At the ML-r2SCAN meta-GGA level, YAgO$_2$ in P3m1 shows a non-SOC r2SCAN band gap of 2.41 eV.

According to ML-r2SCAN meta-GGA, Rb$_3$LaLu$_2$Te$_6$ in C2/m has a non-SOC r2SCAN band gap of 1.83 eV.

According to ML-r2SCAN meta-GGA, Na$_2$TiSi$_6$O$_{15}$ in P$\bar{1}$ has a non-SOC r2SCAN band gap of 3.88 eV.

At the ML-r2SCAN meta-GGA level, YScN2 in I41/amd shows a non-SOC r2SCAN band gap of 0.45 eV.

According to ML-r2SCAN meta-GGA, LiAg$_2$Nd$_3$S$_6$ in C2/m (remark: 4f levels left out) has a non-SOC r2SCAN band gap of 1.98 eV.

According to ML-r2SCAN meta-GGA, RbNaZrS3 in C2/c has a non-SOC r2SCAN band gap of 2.32 eV.

According to ML-r2SCAN meta-GGA, TaNb$_2$Tl$_3$F$_{18}$ in Pmma has a non-SOC r2SCAN band gap of 4.23 eV.

According to ML-r2SCAN meta-GGA, Rb$_2$HgB$_9$S$_9$ in P$\bar{1}$ has a non-SOC r2SCAN band gap of 2.68 eV.

At the ML-r2SCAN meta-GGA level, Li$_{12}$Ta$_2$BeAl$_6$F$_{42}$ in I$\bar{4}$ shows a non-SOC r2SCAN band gap of 6.25 eV.

According to ML-r2SCAN meta-GGA, CaC4N6 in Pnma has a non-SOC r2SCAN band gap of 4.92 eV.

According to ML-r2SCAN meta-GGA, Cs$_2$LaH$_3$P$_4$O$_{14}$ in P2$_1$/c has a non-SOC r2SCAN band gap of 5.94 eV.

At the ML-r2SCAN meta-GGA level, AuOF in P2$_1$/c shows a non-SOC r2SCAN band gap of 1.67 eV.

At the ML-r2SCAN meta-GGA level, Na$_2$PtH$_2$F$_8$ in C2/m shows a non-SOC r2SCAN band gap of 3.04 eV.

At the ML-r2SCAN meta-GGA level, C$_{26}$H$_{34}$N$_4$O$_{10}$ in P$\bar{1}$ shows a non-SOC r2SCAN band gap of 3.08 eV.

At the ML-r2SCAN meta-GGA level, C$_{12}$H$_9$IBi in Cc shows a non-SOC r2SCAN band gap of 2.83 eV.

At the ML-r2SCAN meta-GGA level, ordered Rb$_2$Mg$_{0.5}$Cd$_{0.5}$Pb in C2/m shows a non-SOC r2SCAN band gap of 0.30 eV.

According to ML-r2SCAN meta-GGA, Te$_3$SO$_{12}$ in P$\bar{1}$ has a non-SOC r2SCAN band gap of 1.99 eV.

At the ML-r2SCAN meta-GGA level, Ag2AlSbO4 in P1 shows a non-SOC r2SCAN band gap of 1.62 eV.

According to ML-r2SCAN meta-GGA, Li$_2$SbF$_5$ in Cmcm has a non-SOC r2SCAN band gap of 5.42 eV.

At the ML-r2SCAN meta-GGA level, RbNaLi4ZrMo6S11 in P-1 shows a non-SOC r2SCAN band gap of 1.40 eV.

According to ML-r2SCAN meta-GGA, Ag$_2$LiBiF$_6$ in Fm$\bar{3}$m has a non-SOC r2SCAN band gap of 3.36 eV.

According to ML-r2SCAN meta-GGA, K4Rb2Sn3S3O6 in Pnma has a non-SOC r2SCAN band gap of 2.85 eV.

According to ML-r2SCAN meta-GGA, TeSeO4 in C2/c has a non-SOC r2SCAN band gap of 2.97 eV.

At the ML-r2SCAN meta-GGA level, Cs2ThUSe6 in Fm-3m shows a non-SOC r2SCAN band gap of 0.51 eV.

At the ML-r2SCAN meta-GGA level, LuAl(BO$_3$)$_2$ in R$\bar{3}$ shows a non-SOC r2SCAN band gap of 6.33 eV.

At the ML-r2SCAN meta-GGA level, KBrF$_6$ in R$\bar{3}$ shows a non-SOC r2SCAN band gap of 4.15 eV.

At the ML-r2SCAN meta-GGA level, CsNa$_2$PS$_4$ in P$\bar{4}$2$_1$c shows a non-SOC r2SCAN band gap of 2.93 eV.

According to ML-r2SCAN meta-GGA, C$_{12}$H$_{22}$CdCl$_2$N$_4$Te$_2$ in P$\bar{1}$ has a non-SOC r2SCAN band gap of 3.07 eV.

At the ML-r2SCAN meta-GGA level, C11H21O2P in P-1 shows a non-SOC r2SCAN band gap of 4.66 eV.

According to ML-r2SCAN meta-GGA, Al2MoO4(ZrO3)2 in Pnma has a non-SOC r2SCAN band gap of 2.94 eV.

At the ML-r2SCAN meta-GGA level, Li2In2Se3S in C2 shows a non-SOC r2SCAN band gap of 2.20 eV.

At the ML-r2SCAN meta-GGA level, PbSn$_5$Se$_6$ in C2/m shows a non-SOC r2SCAN band gap of 0.10 eV.